Calculated results with some random noise added

- monoclinic HfO2, C substituting for O immediately neighbouring the Ba-on-Hf substitution: approximate HSE06 binding energy (positive if they attract) (Fermi level at the conduction band's bottom) -1.57 eV
- sapphire (Al2O3), vacancy of Al next to a vacancy of O: approximate HSE06 (remark: v_Al can rearrange into a lower defect) binding energy (attraction positive) for v_Al(-3) + v_O(+1) → v_Al–v_O(-2) 1.11 eV
- 4H-SiC, substitutional Be on the Si sublattice next to an O atom at an interstitial site: approximate HSE06 (remark: Be_Si–O_i can rearrange into a lower defect) binding energy (positive if they attract) (Be_Si(-2) + O_i(0) → Be_Si–O_i(-2)) 0.81 eV